- amorphous Ge12Si7As34Se47 (at.%): ML-r²SCAN+D3 (remark: a learned potential made the glass) formation energy per atom -0.10 eV atom⁻¹
- AgGaSiS4 (#82): ML-r²SCAN effective mass of holes 2.07 m_0
- 2L-La2CCl2: ML-r²SCAN+rVV10 (remark: this method failed a lab check) separation work 0.227 J/m^2
- HfS2 monolayer/Al(100): ML-r²SCAN+rVV10 unrelaxed separation energy per unit area 0.39 J/m^2
- AgMgNiCoSe4 (#11): ML-r²SCAN+rVV10 formation energy per atom -0.49 eV atom⁻¹
- Y2Ru3Ga9 (#63): ML-r²SCAN resistivity ρ at 300 K 60 μΩ cm
- AgInCr4Se8 (F-43m), (110) surface, from the bulk band edges: ML-HSE06 E_vac − E_VBM 5.68 eV
- CaLa2O4 (#62), (0 0 1) face, from the bulk band edges: ML-HSE06 E_vac − E_VBM 6.12 eV
- TiNi3 on GaP(001): ML-r²SCAN with HSE06 band edges (remark: this method failed a lab check) n-type SBH 1.15 eV
- ReTcOsC (#58), (1 1 0) face: ML-r²SCAN+rVV10 E_surf 3.64 J/m^2
- InV3O8 (#4): ML-r²SCAN+U electron band mass 5.4 m_0
- Na3CrCl6 (#163): ML-r²SCAN+U (remark: without LO-TO splitting) top zone-centre optical mode 337 cm^-1